Machine-learning estimates, not calculations

According to estimated r2SCAN+rVV10, chalcopyrite MgGeAs₂(110)/trigonal CaMg₂Sb₂(0001) has a work of separation of 0.7 J/m².

According to estimated r2SCAN+rVV10, tetragonal NbPd₃(112)/delafossite PtCoO₂(0001) has a work of separation of 5.93 J/m².

At the estimated r2SCAN+rVV10 level, Pm-3m MgAu(110) on Fddd TiGe2(111) shows a work of separation of 1.46 J/m².

At the estimated r2SCAN+rVV10 level, hexagonal Zr(101̄1)/hexagonal Sc₅Si₃(101̄0) shows a work of separation of 3.19 J/m².

At the estimated r2SCAN+rVV10 level, CuAu(101) on WB(110) (α-MoB structure) (remark: this method has passed no lab check, and failed one on pairs that react) shows a work of separation of 2.7 J/m².

According to estimated r2SCAN+rVV10, I4/mmm Pt2Si(101) on P63/m Nb3Se4(11-20) has a work of separation of 1.24 J/m².

According to estimated r2SCAN+rVV10, Pnma Fe3C(010) on Pmc21 AlInN2(110) [wurtzite (10-10)] (remark: this method failed a lab check: work of separation) has a work of separation of 2.51 J/m².

According to estimated r2SCAN+rVV10, Pt₃Sn(111)/B-type pentoxide-structured Ta₂O₅(100) (remark: this method failed a lab check: a work of adhesion's change between two substrates) has a work of separation of 0.92 J/m².

At the estimated r2SCAN+rVV10 level, hexagonal Ho(101̄0)/CsCl-type NdCd(110) shows a work of separation of 2.16 J/m².

At the estimated r2SCAN+rVV10 level, Cmcm BaZnOS(001) on P-3m1 ZrSe2(0001) shows a work of separation of 0.35 J/m².

At the estimated r2SCAN+rVV10 level, P-6m2 MoC(10-10) on I4/mmm OsAl2(110) (remark: this method failed a lab check: work of separation) shows a work of separation of 3.98 J/m².

At the estimated r2SCAN+rVV10 level, rhombohedral HgIn(101̄4)/hexagonal CaAgAs(0001) (remark: this method failed a lab check: work of separation) shows a work of separation of 1.2 J/m².

According to estimated r2SCAN+rVV10, Zn(0001)/Al-terminated aluminium diboride-structured AlB₂(0001) (remark: this method has passed no lab check, and failed one on pairs that react) has a work of separation of 1.29 J/m².

At the estimated r2SCAN+rVV10 level, tetragonal ZrS(001)/monoclinic Ta₂Se₃(101̄) shows a work of separation of 0.48 J/m².

According to estimated r2SCAN+rVV10, fcc Pt(100)/hexagonal Ti₂GaC(0001) has a work of separation of 6.89 J/m².

According to estimated r2SCAN+rVV10, tetragonal Ta₃B₂(110)/hexagonal Nb₃S₄(112̄0) has a work of separation of 3.14 J/m².

According to estimated r2SCAN+rVV10, R-3c IrF3(01-12) on I41/a BaMoO4(101) has a work of separation of 0.48 J/m².

At the estimated r2SCAN+rVV10 level, hexagonal Ti₂AlC(0001)/tetragonal Ba₂HfS₄(001) (remark: this method failed a lab check: work of separation) shows a work of separation of 1.76 J/m².

According to estimated r2SCAN+rVV10, CoAl(110)/rutile-structured RuO₂(101) (remark: this method has passed no lab check, and failed one on pairs that react) has a work of separation of 3.17 J/m².

At the estimated r2SCAN+rVV10 level, Pm-3m Ti3AlN(110) on P3221 SiO2(01-11) (remark: this method failed a lab check: work of separation) shows a work of separation of 2.78 J/m².

At the estimated r2SCAN+rVV10 level, tetragonal MnPd(001)/zinc-blende ZnTe(100) (remark: this method failed a lab check: work of separation) shows a work of separation of 1.71 J/m².

At the estimated r2SCAN+rVV10 level, P-3m1 SiTe2(0001) on P63/mmc Li3P(10-10) (remark: this method failed a lab check: work of separation) shows a work of separation of 0.4 J/m².

At the estimated r2SCAN+rVV10 level, bcc K(111)/fluorite CaF₂(111) (remark: this method failed a lab check: work of separation) shows a work of separation of 0.34 J/m².

At the estimated r2SCAN+rVV10 level, Pm-3m NiAl(110) on Im-3m Mo(110) shows a work of separation of 4.25 J/m².